These calculated values have been blurred a little, so none is exact.

For Nb on Hf's site next to Sc on Hf's site in monoclinic HfO2 (P21/c), the approximate r2SCAN ΔE relative to the closest pair (lowest found, q = 0, d = 4.54 Å) is -0.02 eV.
The approximate HSE06 value of the migration barrier within the (0 0 1) plane for He migration by the interstitial mechanism in MoS2 (P63/mmc, bulk 2H, charge 0) is about 1.17 eV.
Here the binding energy Eb (> 0 is attractive) for neutral defects for a pair made of a titanium-on-molybdenum substitution and a molybdenum monovacancy in molybdenite (moly disulfide) (P6_3/mmc) is given by approximate HSE06 as about 1.24 eV.
Note that the approximate r2SCAN+rVV10 with HSE06 band edges valence band offset (WS2 relative to SiC) for hexagonal WS2 (0001) on a SiC (111)B [F-43m] substrate is -0.3 eV.
The value we adopt for the approximate HSE06 binding energy Eb (> 0 is attractive) for neutral defects of B on Ga's site next to N on As's site in zinc-blende GaAs (F-43m) is -0.41 eV.
For a pair made of an aluminum-on-silicon substitution and a magnesium-on-silicon substitution in 4H-carborundum, approximate HSE06 gives the binding energy Eb (> 0 is attractive) for neutral defects as about 0.4 eV.
For LaOCl/MoSi2N4 bilayer, we find the approximate r2SCAN+rVV10 with HSE06 band edges conduction band offset (LaOCl relative to MoSi2N4) to be about 1.7 eV.
